Estimates from a network trained on simulations for materials that may not exist.

compound	space group	theory	Debye temperature TD [K]
Sr₄MgSb₂AsAu₄	R-3m	ML-r2SCAN+rVV10	200
Ti₃GaC (titanium gallium carbide)	Cmcm	ML-r²SCAN	628
Zr-Sn-Sr compound Zr₅Sn₃Sr	P6₃/mcm	ML-r²SCAN	321
YZr₂Cu₄Si₄ (yttrium zirconium copper silicide)	Immm	ML-r²SCAN	500
LaScN₂ (lanthanum scandium nitride)	R-3m	ML-r²SCAN	529
K5Li5Au2C8N8	P1	ML-r2SCAN+rVV10	240
Ba₃TiO₈B₂	Cc	ML-r²SCAN	347
MgBeO₂ (magnesium beryllium oxide)	P3m1	ML-r2SCAN+rVV10	806
Pt₄IrVTiTa	P4mm	ML-r²SCAN	363
UCoSi3	P-3c1	ML-r²SCAN	415
Bi2PbS4	C2/m	ML-r2SCAN+rVV10	176
Rb₂SnS₃ (rubidium tin sulfide)	R3	ML-r2SCAN+rVV10	165
Eu₇Br₂F₁₂	P-6	ML-r²SCAN	273
Sr₂In₃Ge₂ (strontium indium germanide)	C2/m	ML-r²SCAN	216
Zr-Pd-Sn-Ag compound ZrPd₂SnAg	P4/nmm	ML-r²SCAN	238
La-Mn compound La₃Mn₂	I4/mmm	ML-r²SCAN	194
TiBiSb6Se6O6	Cmcm	ML-r2SCAN+U	204
Rh-Al compound RhAl₅	P4/mmm	ML-r²SCAN	450
YSc14Zr	P4/mmm	ML-r²SCAN	323
LaIr₄B₄ (lanthanum iridium boride)	P4₂/n	ML-r²SCAN	367
Al₅As₂PO₃	Pmm2	ML-r²SCAN	432
Sr5Sb2O2	P4/mmm	ML-r2SCAN+rVV10	268
Y3GaN	Cmcm	ML-r²SCAN	388
Ti4MoN5	C2/m	ML-r²SCAN	848